Estimates from a network trained on simulations for materials that may not exist:

formula  space group  functional  remark  maximum zone-center phonon frequency (no LO-TO splitting) [1/cm]
Zn<sub>2</sub>GdSbO<sub>6</sub>  No. 146  ML-r²SCAN  without LO-TO splitting  698
YTiTaO6  P-3  ML-r2SCANh  without LO-TO splitting  784
ZrSn<sub>3</sub>O<sub>8</sub>  No. 7  ML-HSE06  without LO-TO splitting  777
MnGeB<sub>2</sub>As<sub>2</sub>O<sub>2</sub>  No. 12  ML-r2SCAN+U  without LO-TO splitting  1223